orthorhombic CaNb₂O₆(100)/tetragonal Ba₂ZrO₄(001) was studied in ML-r2SCAN+rVV10 with HSE06 band edges, where its CBM of CaNb₂O₆ relative to Ba₂ZrO₄ equals -0.28 eV.
Within ML-r2SCAN+rVV10 with HSE06 band edges, cubic SrS(100)/orthorhombic AgCuS(010) is found to have a CBM of SrS relative to AgCuS of 1.97 eV.
Within ML-r2SCAN+rVV10 with HSE06 band edges, cubic PbSe(100)/6H SiC(0001)A, lattice match 2 is found to have a CBM of PbSe relative to SiC of -1.43 eV.
Within ML-r2SCAN+rVV10 with HSE06 band edges, tetragonal ZnIn₂Se₄(100)/cubic Si(100) is found to have a CBM of ZnIn₂Se₄ relative to Si of 0.09 eV.
cubic SrO(100)/hexagonal ZnO(101̄0) was studied in ML-r2SCAN+rVV10 with HSE06 band edges, where its CBM of SrO relative to ZnO equals 2.34 eV.
Within ML-r2SCAN+rVV10 with HSE06 band edges, Fm-3m CaO(100) on Fm-3m CeO2(111) is found to have a CBM of CaO relative to CeO₂ of 2.94 eV.
Pnma GdScO3(001) on P3221 SiO2(01-11) was studied in ML-r2SCAN+rVV10 with HSE06 band edges (remark: 4f levels left out), where its CBM of GdScO₃ relative to SiO₂ equals -0.02 eV.
hexagonal YCuO₂(112̄0)/cubic CdTe(110) was studied in ML-r2SCAN+rVV10 with HSE06 band edges, where its CBM of YCuO₂ relative to CdTe equals 2.01 eV.
SnSe(010) (Cmcm)/rhombohedral CaCN₂(112̄0) was studied in ML-r2SCAN+rVV10 with HSE06 band edges, where its CBM of SnSe relative to CaCN₂ equals -3.05 eV.
Within ML-r2SCAN+rVV10 with HSE06 band edges, tetragonal CaWO₄(001)/monoclinic As₂Te₃(001) is found to have a CBM of CaWO₄ relative to As₂Te₃ of 1.38 eV.
Within ML-r2SCAN+rVV10 with HSE06 band edges, Pm-3m KMgH3(110) on Pnma YF3(111) is found to have a CBM of KMgH₃ relative to YF₃ of -1.96 eV.
Within ML-r2SCAN+rVV10 with HSE06 band edges, cubic SrF₂(111)/cubic Ca₄Al₆O₁₃(100) is found to have a CBM of SrF₂ relative to Ca₄Al₆O₁₃ of 0.98 eV.
cubic NaBr(100)/tetragonal Th₂N₂Te(101), lattice match 2 was studied in ML-r2SCAN+rVV10 with HSE06 band edges, where its CBM of NaBr relative to Th₂N₂Te equals 0.34 eV.
rhombohedral NaInS₂(101̄4)/cubic BN(110) was studied in ML-r2SCAN+rVV10 with HSE06 band edges, where its CBM of NaInS₂ relative to BN equals -2.09 eV.
orthorhombic BeSiN₂(010)/cubic CsPbCl₃(100) was studied in ML-r2SCAN+rVV10 with HSE06 band edges, where its CBM of BeSiN₂ relative to CsPbCl₃ equals 3.36 eV.
cubic CaO(100)/cubic AlAs(100) was studied in ML-r2SCAN+rVV10 with HSE06 band edges, where its CBM of CaO relative to AlAs equals 0.43 eV.
cubic Gd₂O₃(110)/cubic GaAs(110) was studied in ML-r2SCAN+rVV10 with HSE06 band edges (remark: 4f levels left out), where its CBM of Gd₂O₃ relative to GaAs equals 1.01 eV.
Within ML-r2SCAN+rVV10 with HSE06 band edges, cubic NbRuSb(100)/cubic Ge(110) is found to have a CBM of NbRuSb relative to Ge of -0.40 eV.
Within ML-r2SCAN+rVV10 with HSE06 band edges, hexagonal KSnAs(101̄0)/cubic Li₃NbO₄(100) is found to have a CBM of KSnAs relative to Li₃NbO₄ of -0.19 eV.
Within ML-r2SCAN+rVV10 with HSE06 band edges, cubic Cu₃VS₄(110)/monoclinic NdCuS₂(001) (remark: 4f levels left out) is found to have a CBM of Cu₃VS₄ relative to NdCuS₂ of 0.12 eV.
Within ML-r2SCAN+rVV10 with HSE06 band edges, tetragonal Ba₂TiSi₂O₈(110)/rhombohedral CuAlO₂(112̄0) is found to have a CBM of Ba₂TiSi₂O₈ relative to CuAlO₂ of -0.53 eV.
Within ML-r2SCAN+rVV10 with HSE06 band edges, cubic SrO(100)/tetragonal CaZnF₄(101) is found to have a CBM of SrO relative to CaZnF₄ of 0.34 eV.
Within ML-r2SCAN+rVV10 with HSE06 band edges, Pmc21 ScAlN2(010) [wurtzite (10-10)] on P4mm BaTiO3(100), fit 3 is found to have a CBM of ScAlN₂ relative to BaTiO₃ of 2.18 eV.
Within ML-r2SCAN+rVV10 with HSE06 band edges, hexagonal MgTe(101̄0)/tetragonal SrZnF₄(001) is found to have a CBM of MgTe relative to SrZnF₄ of 0.30 eV.